Surrogate-model predictions

According to ML-predicted r2SCAN+rVV10, pentaniobium trisilicide (100) on silica(110) [I-42d] (remark: this method failed a lab check: work of separation) has a work of interfacial separation of 2.22 J m⁻². According to ML-predicted r2SCAN+rVV10, hafnium dihydride (112) on terbium monotelluride (100) has a work of interfacial separation of 1.3 J m⁻². At the ML-predicted r2SCAN+rVV10 level, Cmcm TiSi2(010) on P63/mmc Ru(10-11) shows a work of interfacial separation of 5.52 J m⁻². At the ML-predicted r2SCAN+rVV10 level, P63/mmc GaSe(0001) on P-3m1 MgCl2(0001) shows a work of interfacial separation of 0.23 J m⁻². At the ML-predicted r2SCAN+rVV10 level, MnIr(112) on tetrairon nitride (110) shows a work of interfacial separation of 5.24 J m⁻². According to ML-predicted r2SCAN+rVV10, tungsten(110) on spinel-structured magnesium aluminate (001) (remark: this method failed a lab check: a work of adhesion's change between two substrates) has a work of separation (WoS) of 1.15 J m⁻². At the ML-predicted r2SCAN+rVV10 level, titanium dioxide (101) [P4_2/mnm] on barium nickelate (10-10) shows a work of interfacial separation of 0.76 J m⁻². According to ML-predicted r2SCAN+rVV10, In(101) on LiCl(110) (rock salt structure) (remark: this method failed a lab check: a work of adhesion's change between two substrates) has a work of separation (WoS) of 0.31 J m⁻². At the ML-predicted r2SCAN+rVV10 level, nickel germanide (011) on ruthenium dioxide (101) shows a work of interfacial separation of 1.51 J m⁻². According to ML-predicted r2SCAN+rVV10, hexagonal niobium nitride (10-10) on lead telluride (100) (remark: this method failed a lab check: work of separation) has a work of interfacial separation of 0.52 J m⁻². At the ML-predicted r2SCAN+rVV10 level, SrAg5(0001) on hexagonal lanthanum(0001) shows a work of interfacial separation of 2 J m⁻². At the ML-predicted r2SCAN+rVV10 level, nickel(001) on Zr-terminated aluminium diboride-structured zirconium diboride (0001) (remark: this method has passed no lab check, and failed one on pairs that react) shows a work of separation (WoS) of 5.08 J m⁻². According to ML-predicted r2SCAN+rVV10, I-43d Y2C3(100) on Fm-3m Co2MnSn(100) has a work of interfacial separation of 2.94 J m⁻². According to ML-predicted r2SCAN+rVV10, Sb2Te(0001) on bismuth tantalate (010) (remark: this method failed a lab check: work of separation) has a work of interfacial separation of 0.24 J m⁻². According to ML-predicted r2SCAN+rVV10, Ta4N5(100) on titanium(10-10) has a work of interfacial separation of 4.67 J m⁻². According to ML-predicted r2SCAN+rVV10, Nb3Au(111) on copper(II) sulfide (0001) has a work of interfacial separation of 3.94 J m⁻². At the ML-predicted r2SCAN+rVV10 level, LiGa(100) on niobium arsenide (101) shows a work of interfacial separation of 1.91 J m⁻². According to ML-predicted r2SCAN+rVV10, nickel disilicide (110) on potassium selenide (110) (remark: this method failed a lab check: work of separation) has a work of interfacial separation of 0.66 J m⁻². At the ML-predicted r2SCAN+rVV10 level, zirconium(0001) on zircon-structured yttrium orthovanadate (100) (remark: this method failed a lab check: a work of adhesion's change between two substrates) shows a work of separation (WoS) of 2.32 J m⁻². According to ML-predicted r2SCAN+rVV10, Pm-3m TmAu(111) on P63/mmc Zr2InN(0001) has a work of interfacial separation of 2.82 J m⁻². At the ML-predicted r2SCAN+rVV10 level, holmium oxide (100) on barium sulfide (100) shows a work of interfacial separation of 0.8 J m⁻². According to ML-predicted r2SCAN+rVV10, thulium(0001) on RbSmS2(0001) (remark: this method failed a lab check: work of separation) has a work of interfacial separation of 0.31 J m⁻². According to ML-predicted r2SCAN+rVV10, Fm-3m Co(100) on R-3m KLaS2(10-14) (remark: this method failed a lab check: work of separation) has a work of interfacial separation of 1.21 J m⁻². At the ML-predicted r2SCAN+rVV10 level, Pm-3n Nb3Pt(111) on Cmc21 Ag2GeS3(100) (remark: this method failed a lab check: work of separation) shows a work of interfacial separation of 2.97 J m⁻². At the ML-predicted r2SCAN+rVV10 level, iridium(111) on cesium sulfide (100) (remark: this method failed a lab check: work of separation) shows a work of interfacial separation of 0.77 J m⁻². According to ML-predicted r2SCAN+rVV10, MgAu(100) on BaMoO3(100) has a work of interfacial separation of 1.78 J m⁻². According to ML-predicted r2SCAN+rVV10, HfW2(100) on rhodium(100) has a work of interfacial separation of 6.12 J m⁻². According to ML-predicted r2SCAN+rVV10, scandium monosilicide (111) on magnesium(0001) has a work of interfacial separation of 1.56 J m⁻². According to ML-predicted r2SCAN+rVV10, TbHg(111) on Hf3Te2(001) has a work of interfacial separation of 1.22 J m⁻². According to ML-predicted r2SCAN+rVV10, zinc(0001) on rutile-structured iridium oxide (101) (remark: this method has passed no lab check, and failed one on pairs that react) has a work of separation (WoS) of 2.16 J m⁻². At the ML-predicted r2SCAN+rVV10 level, pentavanadium trisilicide (110) on tin dioxide (100) (remark: this method failed a lab check: work of separation) shows a work of interfacial separation of 4.15 J m⁻². According to ML-predicted r2SCAN+rVV10, scandium antimonide (100) on Cu3Al(001) has a work of interfacial separation of 1.79 J m⁻².